# Estimates from a network trained on simulations for materials that may not exist

Calculations on trigonal La₂In₇Cu₂Si₂Hg₇ in P3̄m1 with ML-r²SCAN yield a small-sphere absorption in water over the 400–700 nm range of 11.6 μm²/μm³. Calculations on orthorhombic Hf₂PdPt in Pmn2₁ with ML-r²SCAN yield a small-sphere absorption in water over the 400–700 nm range of 16.4 μm²/μm³. Calculations on ZrMgAu4Al2 in P4/mmm with ML-r²SCAN yield a small-sphere absorption in water over the 400–700 nm range of 14.7 μm²/μm³. Calculations on orthorhombic Zr₂Ir₃Pd₃ in Pmmm with ML-r²SCAN yield a small-sphere absorption in water over the 400–700 nm range of 7.47 μm²/μm³. With ML-r²SCAN, we obtain for tetragonal La₂ZrIr₃Ge₄ in P4̄m2 a small-sphere absorption in water over the 400–700 nm range of 16.4 μm²/μm³. With ML-r²SCAN, we obtain for tetragonal Ti₄Co₅W in P4/mmm a small-sphere absorption in water over the 400–700 nm range of 7.93 μm²/μm³. With ML-r²SCAN, we obtain for La4Sc4Ti8Si2As3 in P-4m2 a small-sphere absorption in water over the 400–700 nm range of 16.6 μm²/μm³. With ML-r²SCAN, we obtain for tetragonal CuMoPt₂S₉ in P4₂22 a small-sphere absorption in water over the 400–700 nm range of 9.0 μm²/μm³. With ML-r²SCAN, we obtain for orthorhombic Cu₂₄Al₇Sb in Imm2 a small-sphere absorption in water over the 400–700 nm range of 18.7 μm²/μm³. With ML-r2SCAN+rVV10, we obtain for Ba6As2PO in R3m a small-sphere absorption in water over the 400–700 nm range of 7.92 μm²/μm³. Calculations on cubic Sc₅MoTcC₇ in F4̄3m with ML-r²SCAN yield a small-sphere absorption in water over the 400–700 nm range of 16.0 μm²/μm³. Calculations on trigonal SrPd₃Zn₈ in P3m1 with ML-r²SCAN yield a small-sphere absorption in water over the 400–700 nm range of 19.5 μm²/μm³. Calculations on tetragonal Ag₆GaSi in P4/mmm with ML-r²SCAN yield a small-sphere absorption in water over the 400–700 nm range of 24.1 μm²/μm³. With ML-r²SCAN, we obtain for orthorhombic Ta₃Ni₄Ga₂ in Immm a small-sphere absorption in water over the 400–700 nm range of 11.4 μm²/μm³. With ML-r²SCAN, we obtain for tetragonal La₂Rh₂Au in P4/mbm a small-sphere absorption in water over the 400–700 nm range of 13.8 μm²/μm³. With ML-r²SCAN, we obtain for tetragonal Ca₆TaSb₁₂Ru₃Pt₁₆ in P4̄m2 a small-sphere absorption in water over the 400–700 nm range of 17.2 μm²/μm³. With ML-r²SCAN, we obtain for orthorhombic Sr₂MnGe in Amm2 a small-sphere absorption in water over the 400–700 nm range of 19.9 μm²/μm³. Calculations on orthorhombic V₁₅As₂P₄N₃ in Pbam with ML-r²SCAN yield a small-sphere absorption in water over the 400–700 nm range of 13.0 μm²/μm³. With ML-r²SCAN, we obtain for hexagonal In₃RhAl₅ in P6̄2m a small-sphere absorption in water over the 400–700 nm range of 8.17 μm²/μm³. With ML-r²SCAN, we obtain for orthorhombic Ca₂LaIn₃ in Cmmm a small-sphere absorption in water over the 400–700 nm range of 19.8 μm²/μm³. Calculations on L12 TmAl₃ with ML-r²SCAN yield a small-sphere absorption in water over the 400–700 nm range of 8.69 μm²/μm³. With ML-r²SCAN, we obtain for La2Rh3AuGe4 in C2 a small-sphere absorption in water over the 400–700 nm range of 20.3 μm²/μm³. With ML-r²SCAN, we obtain for orthorhombic Ag₃Mg₂Sn in Fddd a small-sphere absorption in water over the 400–700 nm range of 11.0 μm²/μm³. Calculations on hexagonal copper monotelluride in P6₃/mmc with ML-r²SCAN yield a small-sphere absorption in water over the 400–700 nm range of 27.9 μm²/μm³. Calculations on orthorhombic Ca₂Co₅C₄ in Fmmm with ML-r²SCAN yield a small-sphere absorption in water over the 400–700 nm range of 15.1 μm²/μm³. With ML-r2SCAN+rVV10, we obtain for Ga2SnP2 in I4/mmm a small-sphere absorption in water over the 400–700 nm range of 9.6 μm²/μm³. Calculations on hexagonal ErPtIn in P6̄2m with ML-r²SCAN yield a small-sphere absorption in water over the 400–700 nm range of 14.6 μm²/μm³. Calculations on trigonal GdY₆In₃Co₈Si₂ in P3m1 with ML-r²SCAN yield a small-sphere absorption in water over the 400–700 nm range of 14.9 μm²/μm³. With ML-r²SCAN, we obtain for MgSc4BiPt4 in P4/mmm a small-sphere absorption in water over the 400–700 nm range of 22.2 μm²/μm³. With ML-r²SCAN, we obtain for cubic praseodymium disilicide in Fd3̄m a small-sphere absorption in water over the 400–700 nm range of 14.8 μm²/μm³. With ML-r²SCAN, we obtain for hexagonal Sc₂Pt₄ZnAl₃ in P6₃/mcm a small-sphere absorption in water over the 400–700 nm range of 20.2 μm²/μm³. Calculations on orthorhombic ScRhIn in Pnma with ML-r²SCAN yield a small-sphere absorption in water over the 400–700 nm range of 14.2 μm²/μm³.